Provenance: each value below was estimated by a machine-learned model emulating the named method, and none was calculated or measured. Some random noise has been added.

Q: What is the surrogate HSE06 Eb for neutral pair from neutral constituents (energy released on pairing) for a nearest-neighbor Ti_i–Sc_i pair in diamond cubic Si? A: 1.2 eV.
At the surrogate HSE06 level, the complex binding energy (> 0 is attractive) for neutral pair from neutral constituents for the complex formed by substitutional gold on the germanium site and an interstitial nickel atom (Au_{Ge}–Ni_{i}) in zinc-blende Si0.5Ge0.5 (an ordered alloy) is 1.50 eV.
The surrogate HSE06 number for the sequential binding energy (energy with which the preformed neutral cluster holds one further neutral interstitial) of a cluster of three S substituted next to a vacancy in silicon (Si) after capturing one nitrogen atom in an interstitial position is about 1.3 eV.
The binding energy (energy cost of separating the pair) for neutral defects for Ag_Si–Ru_Ge in zincblende Si0.5Ge0.5 (F-43m, no. 216, alloy with ordered site occupancy), according to surrogate HSE06, is 0.2 eV.
Q: What is the surrogate HSE06 interstitial-to-cluster binding energy for Si containing a single oxygen interstitial attached to a vacancy whose nearest neighbours include two Be (remark: all defects neutral)? A: about 2.6 eV.
The value we adopt for the surrogate HSE06 binding energy (positive if they attract) (between neutral defects) of a gold–scandium defect pair (Au_{i}–Sc_{Si}) in diamond cubic Si (No. 227) is 2.5 eV.
Entry for a Re–Na defect pair (Re_{Si}–Na_{Si}) in zinc-blende SiGe (ordered alloy): surrogate HSE06 binding energy (neutral pair from neutral constituents, positive if bound) = 1.07 eV.
Surrogate HSE06 puts the pairing energy (neutral defects, positive means attraction) for Cd on Ge's site next to Cl on Ge's site in diamond-cubic Ge (Fd-3m) at 2.1 eV.
The trapping energy (energy released when the neutral cluster binds one more neutral interstitial) for the Ti_i defect attached to a single As3V defect in Si-I, according to surrogate HSE06, is about 1.59 eV.
The surrogate HSE06 number for the incremental interstitial binding energy of the ruthenium interstitial attached to the dopant-decorated vacancy In3V in silicon (remark: all defects neutral) is about 1.6 eV.
